{"formula": "Cu4PH8N3", "sg": "F-43m", "xc": "ML-r2SCAN+rVV10, quasi-harmonic to first order", "r2SCAN-calculated average linear thermal expansivity at T = 300 K [10⁻⁶/K]": 16.9}
{"formula": "MnW7", "sg": "R-3m", "xc": "ML-r²SCAN", "αV/3 at 300 K [10⁻⁶/K]": 5.1}
{"formula": "Sn3Tl2La2", "sg": "Pca21", "xc": "ML-r2SCAN, quasi-harmonic to first order", "r2SCAN-calculated average linear thermal expansivity at T = 300 K [10⁻⁶/K]": 16.3}
{"formula": "GaNbLaBaNO5", "sg": "P-4", "xc": "ML-r²SCAN", "αV/3 at 300 K [10⁻⁶/K]": 9.4}
{"formula": "Ru9Sn4Cr3", "sg": "F-43m", "xc": "ML-r²SCAN", "αV/3 at 300 K [10⁻⁶/K]": 8.5}
{"formula": "As2S8Se2", "sg": "C2/c", "xc": "ML-r2SCAN+rVV10, quasi-harmonic to first order", "r2SCAN-calculated average linear thermal expansivity at T = 300 K [10⁻⁶/K]": 23.8}
{"formula": "Cu2MgO3", "sg": "Cmmm", "xc": "ML-r²SCAN", "αV/3 at 300 K [10⁻⁶/K]": 10.8}
{"formula": "Ra2SiO4", "sg": "R-3", "xc": "ML-r2SCAN, quasi-harmonic to first order", "r2SCAN-calculated average linear thermal expansivity at T = 300 K [10⁻⁶/K]": 10.9}
{"formula": "Cu2RuSc3", "sg": "P4/mmm", "xc": "ML-r²SCAN", "αV/3 at 300 K [10⁻⁶/K]": 10.9}
{"formula": "Sc6NiC4", "sg": "F222", "xc": "ML-r2SCAN, quasi-harmonic to first order", "r2SCAN-calculated average linear thermal expansivity at T = 300 K [10⁻⁶/K]": 7.6}
{"formula": "TaCa2N3", "sg": "P-1", "xc": "ML-r²SCAN", "αV/3 at 300 K [10⁻⁶/K]": 9.4}
{"formula": "Mg3CdO4", "sg": "Pm-3m", "xc": "ML-r2SCAN, quasi-harmonic to first order", "r2SCAN-calculated average linear thermal expansivity at T = 300 K [10⁻⁶/K]": 12.9}
{"formula": "VAs", "sg": "I41md", "xc": "ML-r²SCAN", "αV/3 at 300 K [10⁻⁶/K]": 8.5}
{"formula": "Ti2AsN", "sg": "R3m", "xc": "ML-r²SCAN", "αV/3 at 300 K [10⁻⁶/K]": 7.8}
{"formula": "GaAg3", "sg": "P-6m2", "xc": "ML-r²SCAN", "αV/3 at 300 K [10⁻⁶/K]": 22.9}
{"formula": "MnAu4Al3", "sg": "Im-3m", "xc": "ML-r2SCAN, quasi-harmonic to first order", "r2SCAN-calculated average linear thermal expansivity at T = 300 K [10⁻⁶/K]": 17.7}
{"formula": "ScZnCsSe2S", "sg": "Cmcm", "xc": "ML-r2SCAN+rVV10", "αV/3 at 300 K [10⁻⁶/K]": 18.4}
{"formula": "NiAs-type PbNi", "xc": "ML-r2SCAN, quasi-harmonic to first order", "r2SCAN-calculated average linear thermal expansivity at T = 300 K [10⁻⁶/K]": 14.6}
{"formula": "Cu2BaP2S6", "sg": "P-1", "xc": "ML-r2SCAN+rVV10", "αV/3 at 300 K [10⁻⁶/K]": 16.4}
{"formula": "Li2CaOS", "sg": "P63/mmc", "xc": "ML-r2SCAN, quasi-harmonic to first order", "r2SCAN-calculated average linear thermal expansivity at T = 300 K [10⁻⁶/K]": 17.8}
{"formula": "Y3TaO7", "sg": "C2221", "xc": "ML-r2SCAN, quasi-harmonic to first order", "r2SCAN-calculated average linear thermal expansivity at T = 300 K [10⁻⁶/K]": 4.3}
{"formula": "ReSbO6", "sg": "R-3", "xc": "ML-r2SCAN, quasi-harmonic to first order", "r2SCAN-calculated average linear thermal expansivity at T = 300 K [10⁻⁶/K]": 11.5}
{"formula": "Mo4Eu2O15", "sg": "P-1", "xc": "ML-r²SCAN", "αV/3 at 300 K [10⁻⁶/K]": 7.9}
{"formula": "RuNa4P4H2", "sg": "P4/mnc", "xc": "ML-r2SCAN, quasi-harmonic to first order", "r2SCAN-calculated average linear thermal expansivity at T = 300 K [10⁻⁶/K]": 26.5}